# Surrogate-model predictions

Formula; Method; Remark; Young modulus [GPa]
melt-quenched amorphous As41Te29Ge16Sb14; ML-r2SCAN+rVV10; a learned potential made the glass; 27.3